Surrogate-model predictions

Task: estimate the ML-estimated r2SCAN+rVV10 result for K(110) on CdF2(111) (fluorite structure) (remark: this method failed a lab check: a work of adhesion's change between two substrates).
Answer: ideal work of separation (W$_{sep}$) 1.59 J m⁻²

Q: What does ML-estimated r2SCAN+rVV10 give for the RuAl(110)–Ta$_2$C(01$\bar{1}$2) (anti-CdI2 type) interface (remark: this method has passed no lab check, and failed one on pairs that react)?
A: The ideal work of separation (W$_{sep}$) is 3.96 J m⁻².

Q: What does ML-estimated r2SCAN+rVV10 give for β-KBiS$_2$(11$\bar{2}$0) covered by rock-salt TbN(100)?
A: The separation work is 0.66 J m⁻².

Q: What does ML-estimated r2SCAN+rVV10 give for Fd-3m HfMo2(110) on Pm-3m KMgF3(110) (remark: this method failed a lab check: work of separation)?
A: The separation work is 1.18 J m⁻².

Task: estimate the ML-estimated r2SCAN+rVV10 result for P42/mnm TaO2(110) on P4/mmm NbRu(110).
Answer: separation work 2.82 J m⁻²

Q: What does ML-estimated r2SCAN+rVV10 give for fcc Al(100) covered by cubic FeCo(110)?
A: The separation work is 4.07 J m⁻².

Task: estimate the ML-estimated r2SCAN+rVV10 result for F-43m GaP(110) on P21/m PbTi3O7(100).
Answer: separation work 0.91 J m⁻²

Task: estimate the ML-estimated r2SCAN+rVV10 result for trigonal Ag$_2$F(01$\bar{1}$1) covered by marcasite-type CuSe$_2$(010).
Answer: separation work 0.85 J m⁻²

Q: What does ML-estimated r2SCAN+rVV10 give for α-Pa(110) covered by L12 Ni$_3$Si(111)?
A: The separation work is 4.22 J m⁻².

Task: estimate the ML-estimated r2SCAN+rVV10 result for rhombohedral BaTiO$_3$(11$\bar{2}$0) covered by cubic Lu$_2$Ti$_2$O$_7$(110).
Answer: separation work 1.22 J m⁻²

Task: estimate the ML-estimated r2SCAN+rVV10 result for P4/mmm PdHg(110) on R-3m RbSmSe2(10-14) (remark: this method failed a lab check: work of separation).
Answer: separation work 0.7 J m⁻²

Q: What does ML-estimated r2SCAN+rVV10 give for orthorhombic Ge₂ON₂(100) on an orthorhombic LaCrO₃(100) substrate?
A: The separation work is 3.18 J m⁻².

Q: What does ML-estimated r2SCAN+rVV10 give for Pnma Pd3B(010) on Pmmn CuTe(001)?
A: The separation work is 1.32 J m⁻².

Q: What does ML-estimated r2SCAN+rVV10 give for tetragonal PtS(101) covered by rhombohedral B$_6$P(10$\bar{1}$1)?
A: The separation work is 2.05 J m⁻².

Task: estimate the ML-estimated r2SCAN+rVV10 result for rhombohedral Sb(0001) covered by orthorhombic Co$_2$Si(101).
Answer: separation work 2.05 J m⁻²

Q: What does ML-estimated r2SCAN+rVV10 give for cubic Rb$_2$Se(110) covered by tetragonal Sr$_4$As$_2$O(001)?
A: The separation work is 0.48 J m⁻².